Estimates, from a fitted model

# ML-estimated Young modulus [GPa]; ML-estimated formation enthalpy [eV per atom]; ML-estimated thermal conductivity κ [W/m·K]; ML-estimated temperature of fusion [K]
Mo0.3Mn1.85Ir5B2: 283 -0.34 10 1789
MnPtGe2: 141 -0.33 7.8 1166
CTa0.6V0.4: 503 -0.67 26 3266
Sc2Zr2O7: 251 -3.79 2.5 2439
Ta0.9Nb0.1: 178 -0.04 50 3089
Nb4.96Ni8.04: 220 -0.24 27 1664
Ca7Ce2: 22.6 -0.02 13 983
Cr3Ge0.03Si0.97: 345 -0.28 33 2056